Estimated by a model fitted to DFT

compound & symmetry & system & method & result \\
\hline
monoclinic HfO2 & - & one Mn atom in place of a host Hf atom in the first coordination shell of substitutional Ca on the Hf site & surrogate HSE06 & complex binding energy with E_F at the conduction band's bottom -1.19 eV \\
silicon & - & Au on the Si site next to an Au atom occupying a Si site & estimated HSE06 & fixed-charge binding energy for Au_Si(0) + Au_Si(+1) → Au_Si–Au_Si(+1) 1.45 eV \\
monoclinic ZrO2 & P21/c & Ba on the Zr sublattice and the Sn_Zr substitutional defect side by side & estimated HSE06 & binding energy (positive if they attract) (Fermi level at the conduction band's bottom) -0.43 eV \\
bixbyite In2O3 & - & P on O's site next to W on In's site & ML-estimated HSE06 & association energy for P_O(-1) + W_In(+3) → P_O–W_In(+2) 1.93 eV \\
4H-SiC & - & nearest-neighbor pair of a hydrogen interstitial and tantalum replacing a silicon atom & surrogate HSE06 & energy released by the reaction Ta_Si(+1) + H_i(-1) → Ta_Si–H_i(0) 1.42 eV \\
A-type La2O3 & - & Sr_La-Te_O pair & ML-HSE06 & binding energy (positive if they attract) (Sr_La(-1) + Te_O(0) → Sr_La–Te_O(-1)) 0.36 eV \\
wurtzite AlN & P63mc & extra, interstitial Be atom next to an extra, interstitial Cl atom & ML-estimated HSE06 & binding energy (positive if they attract) (Fermi level at mid-gap) 1.18 eV \\
zinc-blende SiGe & - & nearest-neighbour pair of the Zr_Si substitutional defect and Nb at a site normally held by Ge, an ordered alloy & estimated HSE06 & binding energy for all-neutral constituents 0.38 eV \\
α-Al2O3 & R-3c & C on O's site next to interstitial Cr & ML-HSE06 & neutral-state association energy 4.24 eV \\
zinc-blende InP & F-43m & nearest-neighbor pair of a Hf_In substitution and Cd replacing an In atom & estimated HSE06 & binding energy (positive if they attract) (Cd_In(-1) + Hf_In(+1) → Cd_In–Hf_In(0)) 0.32 eV \\
alpha-quartz SiO2 & P3221 & Ag_Si-N_i pair & ML-estimated HSE06 & binding energy (positive if they attract) (between neutral defects) 4.25 eV \\
Hf0.5Zr0.5O2 in hafnia's polar orthorhombic form, with Hf and Zr in alternate (001) planes & - & Mg on Hf's site next to a vacancy of Hf & ML-HSE06 & binding energy (attraction positive) for Mg_Hf(-2) + v_Hf(-4) → Mg_Hf–v_Hf(-6) -0.9 eV \\
bulk 2H-WS2 & - & Nb on the W sublattice with In at a site normally held by W as its nearest neighbour & ML-predicted HSE06 & charge-conserving binding energy for In_W(-2) + Nb_W(-1) → In_W–Nb_W(-3) -1.06 eV \\
wurtzite ZnO & P63mc & nearest-neighbor pair of a Cl_i interstitial and Cu at a Zn site & surrogate HSE06 & binding energy for E_F pinned at the conduction band's bottom 1.1 eV \\
rutile TiO2 & - & Ga on Ti's site next to Mo on Ti's site & ML-estimated HSE06 & binding energy (positive if they attract) (Fermi level at mid-gap) 0.22 eV \\
ZB GaAs & - & extra H atom between lattice sites directly beside the C interstitial & estimated HSE06 & binding energy for E_F pinned at mid-gap 1.47 eV \\
2H-MoS2 & P63/mmc & Mg on Mo's site next to Sc on Mo's site & estimated HSE06 & binding energy (positive if they attract) (Mg_Mo(0) + Sc_Mo(-1) + h⁺ → Mg_Mo–Sc_Mo(0)) 0.8 eV \\
tetragonal SrTiO3 & I4/mcm & complex of a Sc atom occupying a Sr site and Si substituting for Sr & ML-HSE06 & binding energy (positive if they attract) (between neutral defects) 0.04 eV \\
zinc-blende GaSb & - & Ta atom occupying a Ga site paired with a V_Ga vacancy & ML-HSE06 & neutral complex dissociation energy 0.26 eV \\
diamond-cubic Ge & Fd-3m & nearest-neighbor pair of interstitial O and an extra, interstitial Mn atom & ML-predicted HSE06 & binding energy for Mn_i(+1) + O_i(0) → Mn_i–O_i(+1) 0.68 eV \\
InGaZnO4 & P2/m & vacancy of Ga next to a vacancy of Zn, an ordered alloy & ML-estimated HSE06 & binding energy of the pair in charge state -1 1.05 eV \\
cuprite Cu2O & - & nearest-neighbor pair of zirconium on the copper site and fluorine on the oxygen site & ML-estimated HSE06 & energy gain upon F_O(-1) + Zr_Cu(+1) → F_O–Zr_Cu(0) 1.03 eV \\
h-BN & - & complex of a Cu_B substitution and an extra, interstitial K atom & ML-predicted HSE06 & complex binding energy, Cu_B(-1) + K_i(+1) → Cu_B–K_i(0) 2.07 eV \\
zircon-type HfSiO4 & - & substitutional Zn on the Hf site and S on the O sublattice side by side & ML-estimated HSE06 & binding energy (positive if they attract) (S_O(+2) + Zn_Hf(-2) → S_O–Zn_Hf(0)) 3 eV \\